Sm16Si7GeSe12O28 in P-1, O vacancy by ML-HSE06 hybrid DFT (remark: further charges may be stable; 4f levels left out) -> (+/0) charge transition level above the VBM 1.16 eV
FrCaPaAs2O9 in P2/c by ML-r2SCAN meta-GGA -> electron effective mass 39 m_0
HfO₂ covered by crystalline NbW by ML-r2SCAN meta-GGA (remark: a learned potential made the glass) -> unrelaxed W_sep 3.01 J/m²
Pb(111)/BiI₃(0001) by ML-r²SCAN+rVV10 with HSE06 band edges (remark: this method failed a lab check) -> n-type Schottky barrier -0.39 eV
Na₃ErBr₆ in R3, #146 by ML-r²SCAN+rVV10 -> B0 21.3 GPa
CdInPS in R3m, #160, H at an interstitial site, under the most favorable growth conditions for the defect by ML-r²SCAN+rVV10 with HSE06 band edges (remark: further charges may be stable) -> formation energy with the Fermi level at midgap 1.22 eV
Ti₄SiTe₄Se₅ in Cmcm, #63, (001) facet, from the bulk band edges by ML-HSE06 hybrid DFT -> E_vac − E_VBM 5.40 eV
HfZrAs8O20 in C2/c by ML-r2SCAN meta-GGA (remark: without LO-TO splitting) -> highest Γ-point phonon frequency 975 cm^-1